Q: What does ML-r²SCAN give for the LaSe/GaN(10-10) interface?
A: The γ_int is 0.95 J m-2.